Estimated by a model fitted to DFT

ML-estimated r2SCAN+rVV10 gives the Fm-3m Co(111)/F-43m InP(111)B interface (remark: this method failed a lab check: work of separation) an ideal work of separation (W_sep) of 2.69 J/m². ML-estimated r2SCAN+rVV10 predicts that the Pm-3n V3Ge(110)/R-3m RbLaO2(10-14) interface (remark: this method failed a lab check: work of separation) has an ideal work of separation (W_sep) of 1.68 J/m². ML-estimated r2SCAN+rVV10 gives the Fm-3m NaBr(110)/Ima2 Sr2In2O5(100) interface an ideal work of separation (W_sep) of 0.67 J/m². ML-estimated r2SCAN+rVV10 gives the Pm-3m SmRh(111)/R-3 ZnTiO3(0001) interface (remark: this method failed a lab check: work of separation) an ideal work of separation (W_sep) of 2.81 J/m². ML-estimated r2SCAN+rVV10 predicts that the Fd-3m YRh2(111)/Fm-3m K2Pt(111) interface (remark: this method failed a lab check: work of separation) has an ideal work of separation (W_sep) of 1.63 J/m². ML-estimated r2SCAN+rVV10 predicts that the P6/mmm AlB2(0001)/P312 SrGeTeO6(11-20) interface (remark: this method failed a lab check: work of separation) has an ideal work of separation (W_sep) of 3.85 J/m². ML-estimated r2SCAN+rVV10 gives the R-3m Pt3Te4(0001)/Fd-3m NdMg2(111) interface an ideal work of separation (W_sep) of 1.92 J/m². ML-estimated r2SCAN+rVV10 predicts that the P4/mmm FeNi(101)/P6_3/mcm Nb5N6(0001) interface has an ideal work of separation (W_sep) of 2.27 J/m². ML-estimated r2SCAN+rVV10 gives the P2_1/m Pt6Si5(001)/Fm-3m Co2MnSn(111) interface an ideal work of separation (W_sep) of 4.13 J/m². ML-estimated r2SCAN+rVV10 gives the P2_1/c Ca3WO6(010)/Pm-3m RbAu(110) interface an ideal work of separation (W_sep) of 0.86 J/m². ML-estimated r2SCAN+rVV10 predicts that the interface between Nb(110) and TaN-terminated tungsten carbide-structured TaN(10−11) (remark: this method has passed no lab check, and failed one on pairs that react) has a separation work of 4.58 J/m². ML-estimated r2SCAN+rVV10 predicts that P63/mmc Cr2AlC(10-10) on Fm-3m Ag(110) has an ideal work of separation (W_sep) of 1.77 J/m².